A fitted model's guesses for possibly hypothetical materials (not first-principles results).

crystal	symmetry	functional	VBM depth below vacuum [eV]
tetragonal Ba3In2O5F2(110) surface	I4/mmm, No. 139	ML-r²SCAN	4.8
triclinic Ag2Be13S14(001) surface	P-1, No. 2	ML-r²SCAN+rVV10	5.2